Estimates, from a fitted model

# ML-estimated electron effective mass [m_e]; ML-estimated Debye temperature [kelvin]
Ga0.96Al0.04As: 0.060 340
InAs0.82N0.18: 0.0274 250
LiMgI3: 0.52 160
Ba3Ho4Zr3O15: 0.75 440
Pb0.94Sn0.06O: 0.421 170
Cd1.15In1.7Sn0.141Ti0.009O4 [No. 227]: 0.226 360
La2Cl5: 5.2 230